# Surrogate-model predictions for possibly hypothetical materials (not simulated directly)

Calculations on TiVWMo₂ in P2₁/m, monoclinic with ML-DFT-r2SCAN yield a bulk modulus B0 of 225 GPa.

With ML-DFT-r2SCAN, we obtain for Cu₂ZnGeO₄ in P2/m, monoclinic a bulk modulus B0 of 163 GPa.

Calculations on Ba2Ir6SiSn in R-3m with ML-DFT-r2SCAN yield a bulk modulus B0 of 139 GPa.

Calculations on CsRbGaAgI₆ in P2₁/c, monoclinic with ML-DFT-r2SCAN yield a bulk modulus B0 of 9.5 GPa.

Calculations on MnLi₅Al₄ in P4/mmm, tetragonal with ML-DFT-r2SCAN yield a bulk modulus B0 of 47.5 GPa.

With ML-DFT-r2SCAN, we obtain for LaPd₄Al₈ in I4/mmm, tetragonal a bulk modulus B0 of 127 GPa.

With ML-r²SCAN+rVV10, we obtain for MgHfAs₂ in Pnnm, orthorhombic a bulk modulus B0 of 89 GPa.

With ML-DFT-r2SCAN, we obtain for GdPt₉Sn₂ in P4/mmm, tetragonal a bulk modulus B0 of 209 GPa.

With ML-r²SCAN+rVV10, we obtain for Sn₅Te₄ in I4/m, tetragonal a bulk modulus B0 of 38.9 GPa.

Calculations on Au₆Pd₅Sn in Cmm2, orthorhombic with ML-DFT-r2SCAN yield a bulk modulus B0 of 161 GPa.

With ML-DFT-r2SCAN, we obtain for Ti3RuIn3Ge2 in P-62m a bulk modulus B0 of 115 GPa.

With ML-DFT-PBEsol, we obtain for Cd2PdPuO6 in C2/m a bulk modulus B0 of 148 GPa.